SrPm4O7 in Pmn2_1 by ML-HSE06 -> ε_inf 3.78
Si3Bi2S2O7 in C2/m by ML-r2SCAN+rVV10 -> mean κ_lat at 300 K with no phonon–isotope scattering (r2SCAN phonon BTE) 2.01 W m⁻¹ K⁻¹
Mg2TiON2 in Ima2 by ML-r2SCAN (remark: without LO-TO splitting) -> highest Γ-point phonon frequency 723 cm^-1
As2S3 in C2/m, (001) surface, from the bulk band edges by ML-HSE06 -> ionisation energy 5.62 eV
Tl3Ce3NpS8 in R-3m by ML-HSE06 -> estimated energy gap 2.18 eV
ordered KAl0.5In0.5O2 in I-4m2 by ML-r2SCAN -> formation energy -2.21 eV/atom
AgNbO3/K0.5Ag0.5NbO3 on LaAl0.75Ga0.25O3(001) by an ML model of a dielectric-dependent hybrid+SOC (remark: this method failed a lab check) -> conduction band step from AgNbO3 to K0.5Ag0.5NbO3 0.03 eV
amorphous 87.8TiO2–10.2ZrO2–2Nb2O5 (mol%) by ML-r2SCAN+rVV10 (remark: a learned potential made the glass) -> energy of formation from the elements -3.31 eV/atom
CoAl2Si in P2_12_12_1 by ML-r2SCAN -> intrinsic resistivity at 300 K 43.3 μΩ cm
TiAl3-type NbGa3, V_Nb (q = 0) center, in the niobium-rich limit by ML-r2SCAN -> defect formation energy 1.77 eV
a-Ge0.65Sc0.35O1.373N0.301 by ML-r2SCAN (remark: a learned potential made the glass) -> form. energy -2.26 eV/atom
TaReO6 in Pmna by ML-r2SCAN+U -> static ε_r 37.7